Surrogate-model predictions

crystal & method & remark & work of separation (WoS) [J m-2] \\
\hline
In(110)/Nb$_{2}$AlC(10-10) stack & estimated r2SCAN+rVV10 & - & 1.8 \\
Fddd TiGe2(111) on C2/c Ta2O5(111) & estimated r2SCAN+rVV10 & this method failed a lab check: work of separation & 0.7 \\
TmIn$_{3}$(100)/LuNbO$_{4}$(010) stack & estimated r2SCAN+rVV10 & this method failed a lab check: work of separation & 1 \\
V$_{3}$Ge(111)/hexagonal MoS$_{2}$(0001) stack & estimated r2SCAN+rVV10 & this method failed a lab check: work of separation & 1.5 \\